Machine-learning estimates, not calculations

surrogate HSE06 predicts that the complex formed by a substitutional P impurity at the C site and a substitutional S impurity at the C site in 3C-silicon carbide (remark: shallow levels aren't counted) has a (+/2+) double donor level above the valence band of 2.02 eV.
surrogate HSE06 gives the complex formed by a substitutional La impurity at the Al site and a substitutional Si impurity at the Al site in wurtzite aluminum nitride in #186 a binding energy of the complex (La_Al[0] + Si_Al[+] + e⁻ ⇌ (La_Al–Si_Al)[0], positive = bound) of 0.49 eV.
ML-estimated HSE06 gives the complex formed by a substitutional Cd impurity at the Al site and a substitutional Ga impurity at the Al site in θ-alumina in #12 a binding energy of the complex (Cd_Al[+] + Ga_Al[0] ⇌ (Cd_Al–Ga_Al)[+], positive = bound) of 0.01 eV.
ML-HSE06 predicts that Sc on B's site next to Y on B's site in BN in F-43m has a binding energy of the complex (p-type limit, E_F = E_v, positive = bound) of 0.76 eV.
ML-HSE06 gives the complex formed by a Fe interstitial and a N interstitial in monoclinic zirconia in #14 (remark: shallow levels aren't counted) a (0/+) donor level above the valence band of 2.83 eV.
estimated HSE06 gives Ca on La's site next to a vacancy of O in hexagonal La2O3 in P-3m1 a binding energy of the complex (Ca_La[-] + V_O[+] ⇌ (Ca_La–V_O)[0], positive = bound) of 0.24 eV.
estimated HSE06 predicts that the complex formed by a Be interstitial and a Li interstitial in quartz (silica) in #154 has a binding energy of the complex (p-type limit, E_F = E_v, positive = bound) of -1.65 eV.
estimated HSE06 gives the complex formed by a N interstitial and a N interstitial in baddeleyite-type hafnium oxide a binding energy of the complex (Nᵢ[3-] + Nᵢ[-] ⇌ (Nᵢ–Nᵢ)[4-], positive = bound) of -0.04 eV.
ML-HSE06 predicts that a vacancy of N next to a vacancy of Si in β-Si3N4 in P63/m has a binding energy of the complex (V_N[+] + V_Si[2-] ⇌ (V_N–V_Si)[-], positive = bound) of 4.06 eV.
estimated r2SCAN predicts that Sn migration by the interstitial mechanism in LiTaO3 in R3c (rhombohedral, charge +4) has a migration barrier of 2.51 eV.
ML-estimated HSE06 gives the complex formed by antisite Ga on the As sublattice and a C interstitial in zinc-blende gallium arsenide in #216 (remark: shallow levels aren't counted) a (0/+) donor level above the valence band of 0.13 eV.
estimated HSE06 predicts that the complex formed by a substitutional Ag impurity at the In site and a substitutional Zr impurity at the In site in bixbyite indium oxide in #206 has a binding energy of the complex (Ag_In[2-] + Zr_In[+] ⇌ (Ag_In–Zr_In)[-], positive = bound) of 0.96 eV.
ML-HSE06 predicts that the complex formed by Au on a lattice site and a K interstitial in silicon-I has a binding energy of the complex (p-type limit, E_F = E_v, positive = bound) of 0.11 eV.
ML-estimated HSE06 predicts that a vacancy of Hf next to interstitial K in HfZrO4 in Pc (an ordered alloy) has a binding energy of the complex (V_Hf[-] + Kᵢ[+] ⇌ (V_Hf–Kᵢ)[0], positive = bound) of 2 eV.
ML-HSE06 predicts that P hopping between interstitial positions in magnesium oxide in #225 (rock-salt, net charge +5) has a migration barrier of 3.38 eV.
estimated r2SCAN gives Cu hopping between interstitial positions in titanium dioxide in #136 (rutile, triply positive) a migration barrier of 0.52 eV.
ML-predicted HSE06 gives the complex formed by a substitutional W impurity at the Ga site and a missing Ga atom in β-gallium oxide in #12 (remark: shallow levels aren't counted) a (-/0) acceptor level above the valence band of 2.74 eV.
surrogate HSE06 gives the complex formed by a substitutional C impurity at the Ge site and a substitutional Fe impurity at the Ge site in rutile germanium dioxide (remark: shallow levels aren't counted) a (-/0) acceptor level above the valence band of 1.45 eV.
estimated HSE06 predicts that a vacancy of W next to interstitial Ni in 2H-WS2 in P63/mmc (remark: shallow levels aren't counted) has a (-/0) acceptor level above the valence band of 0.52 eV.
ML-predicted r2SCAN predicts that the Pd–vacancy pair moving on the Si sublattice in titanium disilicide in #70 (C54) has a migration barrier of 1.22 eV.
ML-HSE06 predicts that the complex formed by a substitutional C impurity at the Ga site and a substitutional Ca impurity at the Ga site in wurtzite gallium nitride in #186 has a binding energy of the complex (C_Ga[+] + Ca_Ga[-] ⇌ (C_Ga–Ca_Ga)[0], positive = bound) of 1.17 eV.
ML-predicted HSE06 predicts that Ba on Ga's site next to P on O's site in InGaZnO4 in P2/m (an ordered alloy) has a binding energy of the complex (p-type limit, E_F = E_v, positive = bound) of 1.47 eV.
ML-predicted HSE06 gives the complex formed by a substitutional B impurity at the La site and a substitutional Mg impurity at the Al site in rhombohedral lanthanum aluminate in #167 (remark: shallow levels aren't counted) a (-/0) acceptor level above the valence band of 0.79 eV.
ML-estimated HSE06 predicts that the complex formed by a substitutional Al impurity at the Zr site and a substitutional Y impurity at the Si site in zircon (ZrSiO₄) (remark: shallow levels aren't counted) has a (-/0) acceptor level above the valence band of 1.21 eV.